In Br6H8N2Pd [P4/mnc] the ML-estimated unit-cell parameter c is 7.22 Å at room temperature.